Surrogate-model predictions

Q: What does ML-hybrid DFT (HSE06) give for the Br–S complex (Br_O–S_O) in monoclinic HfO2 [P2_1/c]?
A: The E_bind for Br_O^{•} + S_O^{••••} ⇌ (Br_O-S_O)^{•••••} (> 0 is attractive) is 0.09 eV.